ML-r2SCAN+rVV10 predicts that Ni2GaInS5 in Pmc21 has a ferromagnetic stabilization energy relative to the lowest competing magnetic order of -94 meV per magnetic atom.
ML-DFT (r2SCAN) gives Ti7FeLa4N4 in P63mc a ferromagnetic stabilization energy relative to the lowest competing magnetic order of -5 meV per magnetic atom.
ML-r2SCAN+U+rVV10 gives V4SeSO14 in I212121 a ferromagnetic stabilization energy relative to the lowest competing magnetic order of -2 meV per magnetic atom.
ML-r2SCAN+rVV10 predicts that Ta3Fe6Bi2Pd4 in Pc has a ferromagnetic stabilization energy relative to the lowest competing magnetic order of -17 meV per magnetic atom.
ML-r2SCAN+U gives KSrMoF6 in P-31c a ferromagnetic stabilization energy relative to the lowest competing magnetic order of 0 meV per magnetic atom.
ML-hybrid DFT (HSE06) gives Ca3La3Al3Ti2ReO18 in P1 a ferromagnetic stabilization energy relative to the lowest competing magnetic order of -34 meV per magnetic atom.
ML-DFT (r2SCAN) gives LiLuHf2Cr4O12 in P-4m2 a ferromagnetic stabilization energy relative to the lowest competing magnetic order of -26 meV per magnetic atom.
ML-DFT (r2SCAN) gives ScMn4Si2 in Cmmm a ferromagnetic stabilization energy relative to the lowest competing magnetic order of -156 meV per magnetic atom.